Estimates, from a fitted model

Columns: ML-estimated bulk modulus [GPa]; ML-estimated modulus of elasticity [GPa]; ML-estimated highest phonon frequency [cm^-1]; ML-estimated Debye temperature [kelvins]; ML-estimated thermal conductivity [W m⁻¹ K⁻¹]
B0.7C0.3N0.67: 320, 741, 1329, 1612, 228
V2CdN: 164, 215, 603, 432, 21.9
HfErO₃: 174, 220, 668, 400, 6.8
Co₂FeZn₃Se₇: 51, 62, 278, 239, 2.23
YGa₁.₇₉Al₀.₂₁: 75, 133, 309, 337, 16.7
BiNbGaSc (space group P6₃/mmc, hexagonal): 96, 113, 264, 243, 10.6
Pb₃GaO₉: 161, 149, 713, 350, 6.9
LuSmO₃ (space group Pnma, orthorhombic): 159, 197, 628, 401, 2.25
CrSeBr (chromium selenide bromide): 19.3, 41.1, 294, 213, 3.70
Sb₂Pd₃Se₂: 76, 60, 225, 187, 9.9
Fe₂.₇Si₀.₃O₄: 184, 165, 798, 531, 4.93
Al₂CaGd₂O₇: 179, 261, 745, 587, 2.97
La2Sn2S7: 66, 79, 349, 287, 1.02
GdAl₀.₃₁Si₁.₆₉: 86, 130, 419, 354, 12.7
SrCl₄P₁₂: 20.5, 30.4, 555, 258, 2.17
Rh₅TiLu₂B₂: 213, 240, 546, 375, 19.2
Na₀.₉₄K₀.₀₆Fe₂As₂: 46.2, 58, 288, 231, 2.67
Fe₁.₉₂IrPt₀.₀₈: 200, 219, 273, 345, 26.2
MgNaK₃H₆F₁₂: 24.1, 30.7, 1743, 319, 1.39
ordered Sr₀.₅Ba₀.₅O: 82, 116, 273, 341, 2.45
Rb0.4K0.6Ag4In6: 52, 54, 177, 185, 22.8
MnTmSe₃ (space group P2₁/c, monoclinic): 60, 72, 223, 228, 1.22
PrMg₀.₆Mn₀.₄O₃: 154, 212, 681, 487, 3.08
Nb2B3: 277, 520, 782, 816, 83